# ML estimates for materials that may not exist (not calculations)

monoclinic Ge3 La6 S2 Te1 [C2/m]
functional: ML-r2SCAN+rVV10
product of bulk resistivity and mean free path (ρ_0λ) along the optimal axis: 97 ×10⁻¹⁶ Ω m²

orthorhombic Zr-Nb-Mn compound ZrNbMn₄ [C222₁]
functional: ML-DFT-r2SCAN
product of bulk resistivity and mean free path (ρ_0λ) along the optimal axis: 23.0 ×10⁻¹⁶ Ω m²

orthorhombic La-In-Ru compound LaInRu [Cmce]
functional: ML-DFT-r2SCAN
product of bulk resistivity and mean free path (ρ_0λ) along the optimal axis: 21.8 ×10⁻¹⁶ Ω m²

TaGa2Sn3Pt3 [P2]
functional: ML-DFT-r2SCAN
product of bulk resistivity and mean free path (ρ_0λ) along the optimal axis: 18.2 ×10⁻¹⁶ Ω m²

Dy5Y2Nb4Co37P12 [P3m1]
functional: ML-DFT-r2SCAN
product of bulk resistivity and mean free path (ρ_0λ) along the optimal axis: 35.3 ×10⁻¹⁶ Ω m²

Sc2Pt4ZnSn [R-3m]
functional: ML-DFT-r2SCAN
product of bulk resistivity and mean free path (ρ_0λ) along the optimal axis: 11.2 ×10⁻¹⁶ Ω m²

orthorhombic Ni-Ba compound NiBa₃ [Pnma]
functional: ML-r2SCAN+rVV10
product of bulk resistivity and mean free path (ρ_0λ) along the optimal axis: 47.8 ×10⁻¹⁶ Ω m²

monoclinic Sc6 Se3 Si1 Zn2 [C2/m]
functional: ML-DFT-r2SCAN
product of bulk resistivity and mean free path (ρ_0λ) along the optimal axis: 23.0 ×10⁻¹⁶ Ω m²

orthorhombic Co-Zn compound Co₃Zn₅ [Cmmm]
functional: ML-DFT-r2SCAN
product of bulk resistivity and mean free path (ρ_0λ) along the optimal axis: 10.8 ×10⁻¹⁶ Ω m²

tetragonal barium cobalt arsenide (BaCo₃As) [P4/nmm]
functional: ML-DFT-r2SCAN
product of bulk resistivity and mean free path (ρ_0λ) along the optimal axis: 17.8 ×10⁻¹⁶ Ω m²

Ti8Fe4CN3 [P-3m1]
functional: ML-DFT-r2SCAN
product of bulk resistivity and mean free path (ρ_0λ) along the optimal axis: 15.5 ×10⁻¹⁶ Ω m²

hexagonal C2 Hf4 Mn1 Te1 [P6̄m2]
functional: ML-DFT-r2SCAN
product of bulk resistivity and mean free path (ρ_0λ) along the optimal axis: 20.6 ×10⁻¹⁶ Ω m²

orthorhombic Sm-Pt-Pd compound Sm₂Pt₄Pd₅ [Fmmm]
functional: ML-DFT-r2SCAN
product of bulk resistivity and mean free path (ρ_0λ) along the optimal axis: 11.0 ×10⁻¹⁶ Ω m²

CaRh2Ni3 [P6/mmm]
functional: ML-DFT-r2SCAN
product of bulk resistivity and mean free path (ρ_0λ) along the optimal axis: 8.3 ×10⁻¹⁶ Ω m²

tetragonal erbium zirconium germanide (ErZr₂Ge₂) [I4/mmm]
functional: ML-DFT-r2SCAN
product of bulk resistivity and mean free path (ρ_0λ) along the optimal axis: 15.5 ×10⁻¹⁶ Ω m²

tetragonal Al1 O6 P1 Yb2 [I4/m]
functional: ML-DFT-r2SCAN
product of bulk resistivity and mean free path (ρ_0λ) along the optimal axis: 42.5 ×10⁻¹⁶ Ω m²

orthorhombic Tm-Co-Zn compound TmCoZn₂ [Cmcm]
functional: ML-DFT-r2SCAN
product of bulk resistivity and mean free path (ρ_0λ) along the optimal axis: 12.6 ×10⁻¹⁶ Ω m²

orthorhombic Ga-In-Bi compound Ga₉In₂Bi [Cmmm]
functional: ML-DFT-r2SCAN
product of bulk resistivity and mean free path (ρ_0λ) along the optimal axis: 8.7 ×10⁻¹⁶ Ω m²

orthorhombic ordered ZrGa₀.₇₅Al₀.₂₅ [Pmm2]
functional: ML-DFT-r2SCAN
product of bulk resistivity and mean free path (ρ_0λ) along the optimal axis: 8.8 ×10⁻¹⁶ Ω m²

tetragonal Al-Pt-Zn compound AlPt₇Zn₂ [I4/mmm]
functional: ML-DFT-r2SCAN
product of bulk resistivity and mean free path (ρ_0λ) along the optimal axis: 13.0 ×10⁻¹⁶ Ω m²

monoclinic As2 P1 Te1 Y4 [P2/m]
functional: ML-r2SCAN+rVV10
product of bulk resistivity and mean free path (ρ_0λ) along the optimal axis: 25.9 ×10⁻¹⁶ Ω m²

orthorhombic La-Cu-In compound LaCu₃In₂ [Pmc2₁]
functional: ML-DFT-r2SCAN
product of bulk resistivity and mean free path (ρ_0λ) along the optimal axis: 18.9 ×10⁻¹⁶ Ω m²

monoclinic Al2 Bi1 O6 Sr1 [C2/c]
functional: ML-DFT-r2SCAN
product of bulk resistivity and mean free path (ρ_0λ) along the optimal axis: 51.6 ×10⁻¹⁶ Ω m²

hexagonal C2 In1 Sc4 Si1 [P6̄m2]
functional: ML-DFT-r2SCAN
product of bulk resistivity and mean free path (ρ_0λ) along the optimal axis: 13.7 ×10⁻¹⁶ Ω m²

orthorhombic sodium lithium nitride (NaLi₂N₂) [F222]
functional: ML-DFT-r2SCAN
product of bulk resistivity and mean free path (ρ_0λ) along the optimal axis: 26.8 ×10⁻¹⁶ Ω m²

Sr3Ca3La6Te4Se8 [Ima2]
functional: ML-r2SCAN+rVV10
product of bulk resistivity and mean free path (ρ_0λ) along the optimal axis: 27.6 ×10⁻¹⁶ Ω m²

In2Ir5GaB2 [P-3m1]
functional: ML-DFT-r2SCAN
product of bulk resistivity and mean free path (ρ_0λ) along the optimal axis: 16.5 ×10⁻¹⁶ Ω m²

tetragonal praseodymium calcium silicide (PrCaSi) [I4₁md]
functional: ML-DFT-r2SCAN
product of bulk resistivity and mean free path (ρ_0λ) along the optimal axis: 48.0 ×10⁻¹⁶ Ω m²

monoclinic hafnium vanadium tin carbide (Hf₂V₄Sn₃C₃) [C2/c]
functional: ML-DFT-r2SCAN
product of bulk resistivity and mean free path (ρ_0λ) along the optimal axis: 15.0 ×10⁻¹⁶ Ω m²

InMgPt6 [P4/mmm]
functional: ML-DFT-r2SCAN
product of bulk resistivity and mean free path (ρ_0λ) along the optimal axis: 8.2 ×10⁻¹⁶ Ω m²

tetragonal Cr1 Cu5 Ge1 [P4/mmm]
functional: ML-DFT-r2SCAN
product of bulk resistivity and mean free path (ρ_0λ) along the optimal axis: 12.8 ×10⁻¹⁶ Ω m²

rhombohedral aluminum zirconium niobium nitride (Al₃Zr₃NbN₈) [R3̄m]
functional: ML-DFT-r2SCAN
product of bulk resistivity and mean free path (ρ_0λ) along the optimal axis: 18.3 ×10⁻¹⁶ Ω m²